Surrogate-model predictions

compound  method  remark  result
NdMg2(111) (Fd-3m) covered by Ta(111) (Im-3m)  surrogate r2SCAN+rVV10  -  interface separation energy 3 J/m²
CoO-terminated PtCoO2(01−11) (delafossite structure) with a CuPd(110) overlayer  surrogate r2SCAN+rVV10  this method has passed no lab check, and failed one on pairs that react  work of interfacial separation per unit area 2.5 J/m²
Cu(111) on AlF3(10−10) (rhombohedral trifluoride structure)  surrogate r2SCAN+rVV10  this method failed a lab check: a work of adhesion's change between two substrates  work of interfacial separation per unit area 0.2 J/m²
Rb2PtC2(10-10) (P-3m1) covered by ZrSe3(001) (P21/m)  surrogate r2SCAN+rVV10  -  interface separation energy 0.4 J/m²
PtIn2(111) (Fm-3m) covered by ThIr5(0001) (P6/mmm)  surrogate r2SCAN+rVV10  -  interface separation energy 3.1 J/m²
Pm-3m ScAl3(100) on Pm-3m TiTc(100)  surrogate r2SCAN+rVV10  -  interface separation energy 4.6 J/m²
SrTiO3(110) (Pm-3m) covered by PrOCl(001) (P4/nmm)  surrogate r2SCAN+rVV10  -  interface separation energy 0.7 J/m²
KLaO2(0001) (R-3m) covered by HoTl(110) (Pm-3m)  surrogate r2SCAN+rVV10  this method failed a lab check: work of separation  interface separation energy 0.4 J/m²